- orthorhombic LiInO2 (Pnma), neutral O vacancy, under oxygen-rich conditions: ML-r2SCAN meta-GGA E_f 4.51 eV
- orthorhombic B3VO4 (Fmm2): ML-HSE06 hybrid DFT electronic contribution to the dielectric constant 4.48